Learned estimates of DFT results (not simulated directly):

With ML-r2SCAN, we obtain for Zr and W on each other's sites in N6W2Zr3 in R-3m, No. 166 (charge: 0) an energy required to interchange two atoms on nearby lattice sites of -0.02 eV. Calculations on Bi and In on each other's sites in BiInO3 in Pna21 (charge: 0) with ML-r2SCAN yield an energy required to interchange two atoms on nearby lattice sites of 1.35 eV. Calculations on Ni and Cd on each other's sites in As4CdNiSn2 in I-4, No. 82 (charge: 0) with ML-r2SCAN yield an energy required to interchange two atoms on nearby lattice sites of 0.73 eV. Calculations on Ni and Al on each other's sites in Ni4Al in P4/mmm (charge: 0) with ML-r2SCAN yield an energy required to interchange two atoms on nearby lattice sites of 0.60 eV. Calculations on Fe and Ti on each other's sites in ferric titanate (Fe2TiO5) in P212121, No. 19 (charge: 0) with ML-r2SCAN yield an energy required to interchange two atoms on nearby lattice sites of 0.58 eV. Calculations on Bi and Gd on each other's sites in BiGd3O3 in C2/m, No. 12 (charge: 0) with ML-r2SCAN yield an energy required to interchange two atoms on nearby lattice sites of 5.53 eV. With ML-r2SCAN, we obtain for Al and Mg on each other's sites in magnesium aluminum oxide (MgAl2O4) in Fd-3m, No. 227 (charge: 0) an energy required to interchange two atoms on nearby lattice sites of 0.87 eV. With ML-r2SCAN, we obtain for In and Y on each other's sites in In5Y3 in Pmmn, No. 59 (charge: 0) an energy required to interchange two atoms on nearby lattice sites of 1.72 eV. Calculations on Al and Pd on each other's sites in Pd2GaAl in Fm-3m (charge: 0) with ML-r2SCAN yield an energy required to interchange two atoms on nearby lattice sites of 1.49 eV. With ML-r2SCAN, we obtain for Bi and Te on each other's sites in bismuth oxytelluride (Bi2O2Te) in I4/mmm, No. 139 (charge: 0) an energy required to interchange two atoms on nearby lattice sites of 3.06 eV. With ML-r2SCAN+rVV10, we obtain for Ca and Ra on each other's sites in CaMgP2Ra in Cmc21, No. 36 (charge: 0) an energy required to interchange two atoms on nearby lattice sites of 0.90 eV. With ML-r2SCAN, we obtain for In and Mg on each other's sites in MgCuIn4 in Cmcm (charge: 0) an energy required to interchange two atoms on nearby lattice sites of 0.30 eV. Calculations on O and Ru on each other's sites in Fe7O12Ru in P1, No. 1 (charge: 0) with ML-r2SCAN yield an energy required to interchange two atoms on nearby lattice sites of 5.72 eV. Calculations on Ga and Ti on each other's sites in Ti10Ga6C in P-31m (charge: 0) with ML-r2SCAN yield an energy required to interchange two atoms on nearby lattice sites of 2.09 eV. With ML-r2SCAN+U, we obtain for Ga and Mn on each other's sites in brownmillerite Ca2GaMnO5 in Ima2, No. 46 (charge: 0) an energy required to interchange two atoms on nearby lattice sites of 0.98 eV. Calculations on P and Sb on each other's sites in SbPO4 in P21/m (charge: 0) with ML-r2SCAN+rVV10 yield an energy required to interchange two atoms on nearby lattice sites of 4.05 eV. With ML-r2SCAN+U, we obtain for Bi and Mn on each other's sites in BiMnVO5 in P-1 (charge: 0) an energy required to interchange two atoms on nearby lattice sites of 1.07 eV. Calculations on Mg and V on each other's sites in MgMnO14P3V2 in P1, No. 1 (charge: 0) with ML-r2SCAN+U yield an energy required to interchange two atoms on nearby lattice sites of 0.74 eV. With ML-r2SCAN, we obtain for B and In on each other's sites in Ni2InBS4 in I-4 (charge: 0) an energy required to interchange two atoms on nearby lattice sites of 1.25 eV. With ML-r2SCAN, we obtain for Ba and Sr on each other's sites in BaHfIn6O18Sr6 in R-3, No. 148 (charge: 0) an energy required to interchange two atoms on nearby lattice sites of 0.10 eV. Calculations on Zr and Ni on each other's sites in BiNiZr in F-43m, No. 216 (charge: 0) with ML-r2SCAN+rVV10 yield an energy required to interchange two atoms on nearby lattice sites of 2.22 eV. Calculations on P and Y on each other's sites in P5SeY6 in C2/m, No. 12 (charge: 0) with ML-r2SCAN yield an energy required to interchange two atoms on nearby lattice sites of 9.61 eV. Calculations on Mo and Ga on each other's sites in Ga4Mo5 in I4/m, No. 87 (charge: 0) with ML-r2SCAN yield an energy required to interchange two atoms on nearby lattice sites of 1.60 eV. Calculations on B and Pt on each other's sites in PtB in P-6m2 (charge: 0) with ML-r2SCAN yield an energy required to interchange two atoms on nearby lattice sites of 3.54 eV.